Machine-learning estimates, not calculations

bixbyite Y2O3, interstitial Ga with charge -1 by ML-predicted r2SCAN → migration barrier 0.97 eV
NiSi2 (Fm-3m), Y_Si + V_Si complex, fluorite-type by ML-r2SCAN → hopping barrier for long-range diffusion 2.15 eV
CdTe (F-43m), Hf in interstitial configuration in the +4 charge state, zinc-blende by estimated HSE06 → migration energy 1.47 eV
germanium, Si_Ge + V_Ge complex with charge 0 by ML-predicted HSE06 → activation energy for migration 1.06 eV